Neural-network predictions (not first-principles results)

When amorphous Ga12.3Si11.3W7.2Zn3.4O65.9 is calculated with ML-r2SCAN+rVV10 (remark: a learned potential made the glass), the formation energy E_f is -2.32 eV atom⁻¹.
We ran ML-r2SCAN+rVV10 on amorphous Hf57Nb28Si12Al3 oxide (remark: a learned potential made the glass) and found that its formation energy E_f is -3.35 eV atom⁻¹.
We ran ML-r2SCAN+rVV10 on amorphous Ca46Al33Si21 oxynitride with 17% N (remark: a learned potential made the glass) and found that its formation energy E_f is -2.91 eV atom⁻¹.
When amorphous Al53Co47 oxide is calculated with ML-r2SCAN+rVV10 (remark: a learned potential made the glass), the formation energy E_f is -2.58 eV atom⁻¹.